# Values estimated by a neural network (not first-principles results)

[ML-PBEsol] Ba2RhNbO6 in Fm-3m: compression modulus = 181 GPa
[ML-r²SCAN] CaGeSi in R-3m: bulk resistivity at room temperature = 42 μΩ-cm
[ML-r2SCAN+rVV10 with HSE06 band edges] Pt3Sn (111) in contact with Al2SiO5 (101): barrier height ΦBn = 3.4 eV
[ML-r2SCAN with HSE06 band edges] Zn7NiO8 in Cm, interstitial Ni, in the growth environment that most promotes this defect (remark: further charges may be stable): formation energy with the Fermi level at midgap = 1.8 eV
[ML-r²SCAN] Ga9Si6Ge10 in P-6: ωp = 1.9 eV
[ML-HSE06] Np3YTl4S8(0001) surface in R-3m, from the bulk band edges: E_vac − E_VBM = 3.8 eV
[ML-r²SCAN] MgW17Ta5Sb in P4mm: formation enthalpy = 0.0 eV atom⁻¹
[ML-r2SCAN+rVV10 with HSE06 band edges] Ta (110) in contact with CaTiO3 (001): barrier height ΦBn = 0.0 eV
[ML-HSE06] Ni6CaSe6O23 in P-1: ε_inf = 3.3
[ML-r²SCAN] Au3Ni8Co4Mg in Pm-3m: formation enthalpy = 0.1 eV atom⁻¹
[ML-r2SCAN+rVV10] Sn3GeCl8 in R-3m: predicted electronic band gap = 2.7 eV
[ML-HSE06 + SOC] In0.875Ga0.125As/InAs0.5625P0.4375 on InAs(110) (remark: this method failed a lab check): CBM of InAs0.5625P0.4375 relative to In0.875Ga0.125As = 0.2 eV
[ML-r2SCAN+rVV10] amorphous 76.2SnO2-18WO3-5.8Ga2O3 (mol%) (remark: a learned potential made the glass): formation energy per atom = -1.8 eV atom⁻¹
[ML-r2SCAN+rVV10] Sn2Mg12Te3S12 in C2/m: formation enthalpy = -1.4 eV atom⁻¹
[ML-HSE06 + SOC] Si/Si interface, (001) orientation, at the in-plane lattice constant of Ge0.9Sn0.1 (remark: this method failed a lab check): CBM of the second layer relative to the first layer = 0.0 eV
[ML-RPBE] Rh9Y4Ge5(0001) surface in R-3m: E_ads of OH (RPBE) = -1.0 eV